Note: every value here is a machine-learned estimate of the named method's result; none was calculated or measured. Some random noise has been added.

When the Zn_i defect paired with substitutional Co on the Si site at nearest-neighbour distance in SiGe (F-43m) is treated with ML-predicted HSE06, the defect-pair binding energy (all species neutral, positive for attraction) is 2.6 eV.
Based on ML-predicted HSE06, the pair binding energy (energy of the isolated neutral defects minus that of the neutral pair) for substitutional Ca on the Si site with the C_i defect as its nearest neighbour in SiGe (F-43m) is estimated at about 1.4 eV.
For the trap binding energy (last interstitial only, all species neutral, positive if trapped) for interstitial Al attached to a monovacancy with three Ga substituted in its first shell in Ge, the ML-predicted HSE06 value is about 3.90 eV.
For Ge (Fd-3m) containing the Ag_i defect attached to a monovacancy with one Sb substituted in its first shell (remark: all defects neutral), the stepwise interstitial binding energy expected from ML-predicted HSE06 is about 3.1 eV.
The stepwise interstitial binding energy that ML-predicted HSE06 assigns to the Ni_i defect bound to a cluster of two N substituted next to a vacancy in Si (Fd-3m) (remark: all defects neutral) is 1.7 eV.
The predicted pair dissociation energy (energy needed to split the neutral pair into isolated neutral defects) for the Mo_Si substitutional defect and one As atom in place of a host Si atom in adjacent positions in the silicon lattice, using ML-predicted HSE06, is about 1.6 eV.
With exchange and correlation described by ML-predicted HSE06, the cluster binding energy (isolated neutral vacancy and dopants minus the neutral cluster) for a dopant-vacancy complex of composition Se2Zn2V in silicon is 9.1 eV.
The association energy (energy released on pairing, with all species neutral) for Nb occupying one Ge site and Ta at a site normally held by Ge on neighbouring sites in SiGe, according to ML-predicted HSE06, is about 0.72 eV.
